- Mg<sub>2</sub>CuAu<sub>6</sub> (#164): ML-r²SCAN R(633 nm) 79.7 %
- Sc<sub>9</sub>Hg<sub>6</sub>P<sub>4</sub>Se<sub>8</sub> (#12): ML-r²SCAN R(633 nm) 35.9 %
- La<sub>5</sub>In<sub>6</sub>Ga<sub>4</sub>Fe<sub>2</sub> (#123): ML-r²SCAN R(633 nm) 59.9 %
- La<sub>2</sub>Au<sub>3</sub>Bi (#65): ML-r²SCAN R(633 nm) 54.5 %
- CeMgZn<sub>2</sub> (#225): ML-r²SCAN R(633 nm) 57.3 %
- Ti4UN4 (I4/m): ML-r²SCAN R(633 nm) 61.7 %
- Zr<sub>2</sub>V<sub>3</sub>InGe<sub>2</sub> (#140): ML-r²SCAN R(633 nm) 52.4 %
- Ba<sub>4</sub>SnAg<sub>2</sub> (#12): ML-r²SCAN R(633 nm) 47.8 %
- Zr<sub>3</sub>Al<sub>3</sub>IrRhAu (#187): ML-r²SCAN R(633 nm) 56.3 %
- Y6BiP2O3 (C2/m): ML-r²SCAN R(633 nm) 28.3 %
- Ag<sub>6</sub>GaIn (#148): ML-r²SCAN R(633 nm) 77.2 %
- Hf<sub>3</sub>MgIn (#11): ML-r²SCAN R(633 nm) 55.7 %
- Ba<sub>3</sub>MnGe<sub>2</sub>Bi<sub>3</sub> (#157): ML-r²SCAN R(633 nm) 40.1 %
- BaAl<sub>3</sub>ZnSn<sub>2</sub> (#136): ML-r²SCAN R(633 nm) 63.3 %
- Y<sub>2</sub>Ir<sub>2</sub>Sn (#15): ML-r²SCAN R(633 nm) 47.1 %
- Y<sub>2</sub>ZnSi<sub>3</sub> (#191): ML-r²SCAN R(633 nm) 59.6 %